These calculated values have been blurred a little, so none is exact.

Q: What is the approximate r2SCAN transition level above valence band (0/-1) for Y on Ge's site in α-quartz GeO2 (P3121) (remark: Y_Ge can rearrange into a lower defect)? A: 1.37 eV.
Approximate r2SCAN (VASP, on a learned potential's structure, cutoff ev: 450, mesh ang: 32) puts the segregation energy per defect for the Cu Σ3(112) GB with interstitial S at site 1 and S substituting for Cu at the tight site at about -0.42 eV.
For a system consisting of S at a substitutional site next to In at a substitutional site in Si, the approximate HSE06 binding energy (positive if they attract) (between neutral defects) is 2.04 eV.
For substitutional O on the N site at the In0.25Ga0.75N/GaN(0001) interface (areal density 2.85 × 10¹⁴ cm⁻²), the approximate r2SCAN segregation energy (from the interior of In0.25Ga0.75N) is 0.01 eV.
The approximate PBE0 transition level above valence band (+1/0) for N substituting for O next to B substituting for Si in alpha-quartz SiO2 (P3_221) is about 2.7 eV.
